{"formula": "In2GaAlO6", "sg": "Pna21", "case": "(100) surface, from the bulk band edges", "xc": "ML-HSE06 hybrid DFT", "ionization potential (IP) [eV]": 7.92}
{"formula": "C20H26O16Mg2", "sg": "P-1", "case": "(100) surface, from the bulk band edges", "xc": "ML-r2SCAN+rVV10", "ionization potential (IP) [eV]": 6.01}
{"formula": "DySBr", "sg": "Pmmn", "case": "(001) surface, from the bulk band edges", "xc": "ML-r2SCAN+rVV10", "remark": "4f levels left out", "ionization potential (IP) [eV]": 7.13}
{"formula": "monoclinic Na3 Nb1 O4 (10-1) surface", "sg": "No. 13", "case": "from the bulk band edges", "xc": "ML-r2SCAN meta-GGA", "ionization potential (IP) [eV]": 5.56}
{"formula": "GdAlO3", "sg": "Imma", "case": "(305) surface, from the bulk band edges", "xc": "ML-HSE06 hybrid DFT", "ionization potential (IP) [eV]": 7.84}
{"formula": "orthorhombic Cd1 Li1 O4 V1 (010) surface", "sg": "No. 63", "case": "from the bulk band edges", "xc": "ML-r2SCAN meta-GGA", "ionization potential (IP) [eV]": 8.02}
{"formula": "orthorhombic Ti3O3F6·H2O (010) surface", "sg": "No. 35", "case": "from the bulk band edges", "xc": "ML-HSE06 hybrid DFT", "ionization potential (IP) [eV]": 8.69}
{"formula": "monoclinic F2 Na1 O2 Sb1 (100) surface", "sg": "No. 14", "case": "from the bulk band edges", "xc": "ML-HSE06 hybrid DFT", "ionization potential (IP) [eV]": 8.45}
{"formula": "CdZnCr(PO4)2", "sg": "P-1", "case": "(001) surface, from the bulk band edges", "xc": "ML-HSE06 hybrid DFT", "ionization potential (IP) [eV]": 5.44}
{"formula": "rhombohedral Mg1 Na2 O6 Si2 (2-1-16) surface", "sg": "No. 148", "case": "from the bulk band edges", "xc": "ML-HSE06 hybrid DFT", "ionization potential (IP) [eV]": 7.29}
{"formula": "Na2Mg2FeH8", "sg": "Pbam", "case": "(041) surface, from the bulk band edges", "xc": "ML-r2SCAN meta-GGA", "ionization potential (IP) [eV]": 4.05}
{"formula": "B3 MgS (100) surface", "case": "from the bulk band edges", "xc": "ML-r2SCAN meta-GGA", "ionization potential (IP) [eV]": 6.34}
{"formula": "tetragonal Ba2 Br5 Co1 (101) surface", "sg": "No. 129", "case": "from the bulk band edges", "xc": "ML-r2SCAN meta-GGA", "ionization potential (IP) [eV]": 5.90}
{"formula": "Sr11As3BrN4", "sg": "I-4", "case": "(100) surface, from the bulk band edges", "xc": "ML-HSE06 hybrid DFT", "ionization potential (IP) [eV]": 2.63}
{"formula": "orthorhombic O5 Sb2 (010) surface", "sg": "No. 63", "case": "from the bulk band edges", "xc": "ML-HSE06 hybrid DFT", "ionization potential (IP) [eV]": 9.78}
{"formula": "monoclinic O3 Si1 Sr1 (110) surface", "sg": "No. 15", "case": "from the bulk band edges", "xc": "ML-HSE06 hybrid DFT", "ionization potential (IP) [eV]": 7.37}